{"compound": "ordered In₀.₅Ga₁.₅Se₃", "space_group": "Cm", "method": "ML-r²SCAN", "electronic permittivity": 6.99}
{"compound": "CsAsS3", "space_group": "P21/c", "method": "ML-r²SCAN and r²SCAN+rVV10", "electronic permittivity": 4.26}
{"compound": "La3TaTe7", "space_group": "Cmcm", "method": "ML-HSE", "electronic permittivity": 12.9}
{"compound": "Lu(OLi)₂I", "space_group": "P2₁/m", "method": "ML-r²SCAN", "electronic permittivity": 3.70}
{"compound": "Ca₃Sn₃I₂N₃Cl", "space_group": "I4/m", "method": "ML-r²SCAN", "electronic permittivity by r2SCAN": 6.30}
{"compound": "Al10Sb3As3S6", "space_group": "P-1", "method": "ML-r²SCAN", "electronic permittivity": 6.68}
{"compound": "MnNb₃O₆", "space_group": "R3̄", "method": "ML-HSE", "electronic permittivity": 8.4}
{"compound": "ordered Mg₀.₇₅Hg₀.₂₅Se", "space_group": "P4̄3m", "method": "ML-r²SCAN", "electronic permittivity": 5.29}
{"compound": "Ba₈Cr₇SbF₄₀", "space_group": "P1", "method": "ML-r²SCAN and HSE06", "electronic permittivity": 2.37}
{"compound": "K₂Cd₂Ge₂O₇", "space_group": "P3̄1m", "method": "ML-HSE", "electronic permittivity": 3.22}
{"compound": "Cu₈Ir(BC₂N₂)(BC₄N₄)₇(CN)N", "space_group": "P2₁/c", "method": "ML-r²SCAN", "electronic permittivity by r2SCAN": 3.38}
{"compound": "Ca₂InBiS₅", "space_group": "Cmc2₁", "method": "ML-r²SCAN", "electronic permittivity": 6.93}